Estimated by a model fitted to DFT

Formula, Symmetry, System, Theory, Remark, Result
rutile TiO2, -, interstitial Co directly beside K at a site normally held by Ti, ML-HSE06, shallow levels aren't counted, +1/0 thermodynamic level (from VBM) 1.11 eV
YOF, -, "Zr_Y-V_Y pair [-2], rhombohedral", surrogate r2SCAN, -, activation energy for migration 3.3 eV
rhombohedral LaAlO3, R-3c, nearest-neighbor pair of Y substituting for La and Ag substituting for Al, ML-predicted HSE06, -, binding energy of the -1 complex 0.19 eV
monoclinic ZrO2, -, nearest-neighbor pair of a H_i interstitial and tungsten on the zirconium site, surrogate HSE06, -, pair binding energy (W_Zr(0) + H_i(-1) → W_Zr–H_i(-1)) 0.2 eV
3C-SiC, -, sulfur at a carbon site beside oxygen substituting for carbon, surrogate HSE06, shallow levels aren't counted, transition level above valence band (+2/+1) 2.18 eV
HfZrO4, Pc, "La occupying one Zr site immediately neighbouring Si on the O sublattice, an ordered alloy", ML-predicted HSE06, shallow levels aren't counted, position of the +5/+3 level above the VBM 2.54 eV
Ga2O3, -, "interstitially diffusing I, q = -1, β-phase", ML-HSE06, -, migration enthalpy 0.79 eV
bixbyite Y2O3, -, Nb_Y substitution beside a Hf_Y substitution, surrogate HSE06, -, fixed-charge binding energy (q = +2) -0.1 eV
"crystalline InGaZnO4, with Ga and Zn ordered in rows", -, Al on Zn's site next to Zn on Ga's site, ML-predicted HSE06, -, fixed-charge binding energy for Al_Zn(+1) + Zn_Ga(0) → Al_Zn–Zn_Ga(+1) 0.1 eV
monoclinic HfO2, P21/c, Sn at a site normally held by Hf and an extra C atom between lattice sites side by side, surrogate HSE06, -, stabilization energy of the pair in Sn_Hf(0) + C_i(-2) → Sn_Hf–C_i(-2) 0.51 eV
rutile SnO2, -, Si_Sn-Si_Sn pair, ML-estimated HSE06, -, binding energy for Si_Sn(+1) + Si_Sn(+1) → Si_Sn–Si_Sn(+2) 0.52 eV
Au, Fm-3m, "vacancy-mediated Br diffusion, fcc, on Au's site, paired with a vacancy of Au", surrogate r2SCAN, -, migration barrier 0.52 eV